Calculated results with some random noise added

When a defect pair of a gallium-on-hafnium substitution and a nitrogen-on-oxygen substitution (Ga(Hf)–N(O)) in monoclinic ordered Hf0.5Zr0.5O2 in Pc (alloy with ordered site occupancy) is calculated with approximate HSE06 hybrid DFT, the double donor level (2+/+) below E_c is 2.92 eV.

We ran approximate HSE06 hybrid DFT on a defect pair of a fluorine-on-oxygen substitution and an oxygen vacancy (F(O)–V(O)) in tetragonal germanium dioxide and found that its transition level (3+/+) below E_c is 1.36 eV.

We ran approximate HSE06 hybrid DFT on a defect pair of an aluminum-on-silicon substitution and a boron-on-silicon substitution (Al(Si)–B(Si)) in sinoite (disilicon dinitride oxide) and found that its donor level (+/0) below E_c is 6.21 eV.

When a gallium–phosphorus divacancy (V(Ga)–V(P)) in zinc-blende gallium phosphide in F-43m is calculated with approximate HSE06 hybrid DFT, the transition level (0/2-) below E_c is 1.12 eV.

We ran approximate HSE06 hybrid DFT on Cl on O's site next to Si on Zr's site in monoclinic ZrO2 in P21/c (remark: Cl_O–Si_Zr(+5) can rearrange into a lower defect; Cl_O–Si_Zr(+5) may not be converged; the host may rearrange around Cl_O–Si_Zr(+3); the host may rearrange around Cl_O–Si_Zr(+5)) and found that its transition level (5+/3+) below E_c is 5.02 eV.

When a defect pair of a fluorine-on-carbon substitution and a vanadium-on-silicon substitution in 4H-silicon carbide is calculated with approximate HSE06 hybrid DFT, the acceptor level (0/-) below E_c is 0.69 eV.

We ran approximate HSE06 hybrid DFT on a defect pair of a carbon-on-aluminum substitution and a magnesium-on-aluminum substitution (C(Al)–Mg(Al)) in alpha-alumina and found that its acceptor level (0/-) below E_c is 3.21 eV.

When a defect pair of a beryllium-on-boron substitution and a silicon-on-boron substitution (Be(B)–Si(B)) in h-boron nitride is calculated with approximate HSE06 hybrid DFT (remark: Be_B–Si_B(-2) may not be converged), the transition level (0/2-) below E_c is 1.23 eV.

We ran approximate HSE06 hybrid DFT on a defect pair of a scandium-on-hafnium substitution and an oxygen vacancy (Sc(Hf)–V(O)) in ferroelectric orthorhombic hafnium oxide and found that its double donor level (2+/+) below E_c is 5.58 eV.

We ran approximate HSE06 hybrid DFT on a defect pair of a tin-on-silicon substitution and an interstitial hydrogen atom (Sn(Si)–H(i)) in alpha-quartz silica in P3_221 and found that its acceptor level (0/-) below E_c is 3.42 eV.

When a vacancy of Cu next to a vacancy of O in Cu2O in Pn-3m is calculated with approximate HSE06 hybrid DFT, the acceptor level (0/-) below E_c is 1.72 eV.